Surrogate-model predictions

ML-estimated r²SCAN+rVV10 run on bcc vanadium (110)/cubic ytterbium (110) finished: work of separation = 2.04 J/m²
ML-estimated r²SCAN+rVV10 run on monoclinic niobium diantimonide (101̄)/cubic trimolybdenum silicide (110) finished: work of separation = 3.23 J/m²
ML-estimated r²SCAN+rVV10 run on cubic rubidium iodide (100)/cubic iron disulfide (100) finished: work of separation = 0.36 J/m²
ML-estimated r²SCAN+rVV10 run on CsCl-type HoHg (111)/titanium disilicide (001) (Cmcm) finished: work of separation = 2.41 J/m²
ML-estimated r²SCAN+rVV10 run on tetragonal MnPd (110)/tetragonal Nb₅Te₄ (100) finished: work of separation = 1.15 J/m²
ML-estimated r²SCAN+rVV10 run on Pmmn RuB2(110) on P63/mmc Ti2GaN(0001) finished: work of separation = 5.92 J/m²
ML-estimated r²SCAN+rVV10 run on rhombohedral cadmium chloride (0001)/tetragonal Sr₄As₂O (001) finished: work of separation = 0.27 J/m²
ML-estimated r²SCAN+rVV10 run on film of lithium (110) on corundum-type alumina (112̄0) (remark: this method failed a lab check: a work of adhesion's change between two substrates) finished: work of separation = 1.5 J/m²
ML-estimated r²SCAN+rVV10 run on monoclinic CuAl (112̄)/bcc molybdenum (110) finished: work of separation = 4.11 J/m²
ML-estimated r²SCAN+rVV10 run on tetragonal molybdenum disilicide (101)/B2 TiTc (100) finished: work of separation = 5.19 J/m²
ML-estimated r²SCAN+rVV10 run on fcc aluminum (110)/NiAs-type rhodium monotelluride (101̄0) finished: work of separation = 1.67 J/m²
ML-estimated r²SCAN+rVV10 run on D022 NbGa₃ (101)/hexagonal titanium (0001) finished: work of separation = 4 J/m²
ML-estimated r²SCAN+rVV10 run on C2221 Y3TaO7(100) on Fm-3m K2S(110) finished: work of separation = 1.12 J/m²
ML-estimated r²SCAN+rVV10 run on trigonal hafnium ditelluride (0001)/cubic praseodymium hexaboride (111) finished: work of separation = 0.47 J/m²
ML-estimated r²SCAN+rVV10 run on B2 TbMg (110)/tetragonal titanium diantimonide (101) finished: work of separation = 2.11 J/m²
ML-estimated r²SCAN+rVV10 run on hexagonal technetium (0001)/cubic SrMg (100) finished: work of separation = 2.43 J/m²
ML-estimated r²SCAN+rVV10 run on hexagonal niobium nitride (101̄0)/tetragonal Th₂N₂Te (101) (remark: this method failed a lab check: work of separation) finished: work of separation = 1.07 J/m²
ML-estimated r²SCAN+rVV10 run on film of titanium nitride (001) on palladium monosilicide (011) (remark: this method has passed no lab check, and failed one on pairs that react) finished: work of separation = 1.65 J/m²
ML-estimated r²SCAN+rVV10 run on hexagonal hafnium diboride (101̄1)/cubic niobium carbide (100) finished: work of separation = 2.95 J/m²
ML-estimated r²SCAN+rVV10 run on P63/mmc Mg(0001) on P-62m Pd2Si(10-10) finished: work of separation = 2.46 J/m²
ML-estimated r²SCAN+rVV10 run on tetragonal Ba₂OTe (001)/cubic cesium fluoride (110) finished: work of separation = 0.31 J/m²
ML-estimated r²SCAN+rVV10 run on Im-3m W(110) on P42/mnm CrO2(110) finished: work of separation = 2.77 J/m²
ML-estimated r²SCAN+rVV10 run on trigonal CaMg₂As₂ (101̄1)/wurtz-stannite Cu₂CdSiSe₄ (010) finished: work of separation = 0.51 J/m²
ML-estimated r²SCAN+rVV10 run on cubic lead selenide (100)/cubic strontium titanate (100) finished: work of separation = 0.59 J/m²